- ClEuO3Pu [C2/m, no. 12]: ML-r2SCAN meta-GGA hole mass 7.2 m_e
- Al2Cl8Ge [C2/m, no. 12]: ML-r2SCAN+rVV10 hole mass 4.0 m_e
- Na2AgAs [P63/m]: ML-r2SCAN meta-GGA hole mass 0.80 m_e
- H3Mn2Mo2NaO10 [C2/m, no. 12]: ML-r2SCAN+U hole mass 7.1 m_e
- HRb3S2 [P21/c, no. 14]: ML-r2SCAN+rVV10 hole mass 9.4 m_e
- AsGePZn [Cc, no. 9]: ML-r2SCAN meta-GGA hole mass 0.33 m_e
- As3CaCr3O13 [P21/m, no. 11]: ML-r2SCAN+U hole mass 8.6 m_e
- Br4K2Pt [P4/mmm, no. 123]: ML-r2SCAN+rVV10 hole mass 4.1 m_e